Estimated by a model fitted to DFT

Crystal; Symmetry; Case; Method; Remark; Result
ZrO2; P21/c; interstitially diffusing As [+3], monoclinic; ML-HSE06; -; activation energy for migration 3.04 eV
wurtzite AlN; P63mc; arsenic at a nitrogen site paired with the aluminum vacancy; surrogate HSE06; -; E_B (neutral) 4.35 eV
InGaZnO4; P2/m; nearest-neighbour pair of the B-on-In substitution and an empty In lattice site, an ordered alloy; ML-estimated HSE06; -; equilibrium binding energy at the valence band's top 1.08 eV
α-quartz SiO2; P3221; one As atom in place of a host Si atom as a nearest neighbour of B substituting for Si; ML-HSE06; shallow levels aren't counted; +1/0 transition level relative to the CBM (downward) 7.05 eV
beta-Si3N4; P63/m; substitutional Se on the N sublattice beside substitutional C on the Si sublattice; estimated HSE06; -; equilibrium binding energy at the conduction band's bottom 2.33 eV
wurtzite GaN; -; first-neighbour pair formed by one Y atom in place of a host Ga atom and a vacant N site; ML-HSE06; -; binding energy associated with Y_Ga(0) + v_N(0) → Y_Ga–v_N(0) 0.85 eV
TiO2; P42/mnm; F interstitial [-1], rutile; surrogate HSE06; -; diffusion barrier 0.44 eV
m-HfO2; -; nearest-neighbour pair of Ta occupying one Hf site and Na substituting for Hf; estimated HSE06; -; binding energy (positive if they attract) (Na_Hf(-3) + Ta_Hf(+1) → Na_Hf–Ta_Hf(-2)) 0.92 eV
4H-SiC; -; N atom at an interstitial site beside Sn on the Si site; ML-estimated HSE06; shallow levels aren't counted; transition level for 0/-1 relative to the VBM 1.88 eV
θ-Al2O3; C2/m; Cu_i defect and the Ni_Al substitutional defect side by side; ML-estimated HSE06; -; energy released by the reaction Ni_Al(-1) + Cu_i(-1) → Ni_Al–Cu_i(-2) 1.38 eV
rutile SnO2; -; nearest-neighbour configuration of a single Br atom replacing O and a single Fe atom replacing Sn; ML-estimated HSE06; shallow levels aren't counted; ε(+3/+2) − E_V 0.33 eV
bixbyite In2O3; Ia-3; Ca_In-O_i pair; ML-predicted HSE06; -; pair binding energy at total charge -1 0.46 eV
cubic BN; -; F_N-Mg_B pair; ML-HSE06; -; binding energy for F_N(+2) + Mg_B(-1) → F_N–Mg_B(+1) 3.3 eV
silicon; -; P on Si's site next to interstitial Co; ML-estimated HSE06; shallow levels aren't counted; transition level above valence band (+1/0) 0.85 eV
cubic GaAs; -; nearest-neighbour pair of one O atom in place of a host As atom and one Zr atom in place of a host Ga atom; ML-estimated HSE06; shallow levels aren't counted; +2/0 thermodynamic level (from VBM) 0.44 eV
β-Ga2O3; -; nearest-neighbor pair of a Mn_i interstitial and an extra, interstitial Cu atom; surrogate HSE06; -; binding energy for Cu_i(+2) + Mn_i(+2) → Cu_i–Mn_i(+4) -0.99 eV
garnet Y3Al5O12; -; Ta_int carrying total charge +1; surrogate r2SCAN; -; migration barrier 1.23 eV
hexagonal La2O3; -; interstitial Li next to interstitial N; surrogate HSE06; -; binding energy of the +3 complex -0.06 eV
bulk 2H-WSe2; -; H_i in charge state -1; estimated HSE06; -; rate-limiting migration barrier 0.9 eV
Sc2O3; -; Ge interstitial in charge state 0, bixbyite; ML-HSE06; -; energy barrier for diffusion (excluding formation) 1.06 eV